These calculated values have been blurred a little, so none is exact.

As for Hf solute in Cu at 600 K, the solute segregation energy at the strongest trapping site with approximate r2SCAN comes out at about -1.21 eV.
For a system consisting of Te solute in Ru at 400 K, the approximate r2SCAN solute segregation energy at the strongest trapping site is -1.50 eV.
For Nb solute in Rh at 650 K, the solute segregation energy at the strongest trapping site expected from approximate r2SCAN is about 0.00 eV.
The approximate r2SCAN result for the solute segregation energy at the strongest trapping site of H in W at 700 K is about -1.15 eV.
Within approximate r2SCAN, the solute segregation energy at the strongest trapping site for O solute in Co at 750 K comes to about -1.5 eV.
The approximate r2SCAN prediction for the solute segregation energy at the strongest trapping site of Si solute in Pd at 400 K is about -1.57 eV.
For Sc solute in Rh at 450 K, we find the approximate r2SCAN solute segregation energy at the strongest trapping site to be about -0.6 eV.
The approximate r2SCAN data give the solute segregation energy at the strongest trapping site for Al in Ru at 600 K as about -0.5 eV.
Going by approximate r2SCAN, the solute segregation energy at the strongest trapping site for Ba solute in W at 450 K should be about -3.97 eV.
